Surrogate-model predictions

R-3c Cr2O3(0001) on P-6m2 GaSe(0001)
functional: surrogate r2SCAN+rVV10
work of separation: 0.41 J/m²

film of Cu2HgSiTe4(110) on ThCl4(101)
functional: surrogate r2SCAN+rVV10
work of separation: 0.33 J/m²

film of Ag2BaGeS4(100) on Ga2Te5(100)
functional: surrogate r2SCAN+rVV10
work of separation: 0.58 J/m²

Pb(111) deposited on rutile-structured SnO2(100)
functional: surrogate r2SCAN+rVV10
remark: this method failed a lab check: a work of adhesion's change between two substrates
work of separation: 0.68 J/m²

film of LaNbO4(22-1) on RbDyO2(10-14)
functional: surrogate r2SCAN+rVV10
work of separation: 1.09 J/m²

film of MgPd(100) on HfW2(111)
functional: surrogate r2SCAN+rVV10
work of separation: 4.42 J/m²

film of ZrTe3(10-1) on MgAu(111)
functional: surrogate r2SCAN+rVV10
work of separation: 1.22 J/m²

film of V2GaC(10-10) on β-Co(110)
functional: surrogate r2SCAN+rVV10
work of separation: 2.79 J/m²

film of WSi2(101) on BaAl2Te4(100)
functional: surrogate r2SCAN+rVV10
remark: this method failed a lab check: work of separation
work of separation: 0.72 J/m²

film of NbPd3(001) on KMgF3(100)
functional: surrogate r2SCAN+rVV10
remark: this method failed a lab check: work of separation
work of separation: 1.06 J/m²

film of Mo2GaC(0001) on ZnP2(001)
functional: surrogate r2SCAN+rVV10
remark: this method failed a lab check: work of separation
work of separation: 2.78 J/m²

film of ZrSe2(0001) on Ba3W2O9(01-12)
functional: surrogate r2SCAN+rVV10
work of separation: 0.27 J/m²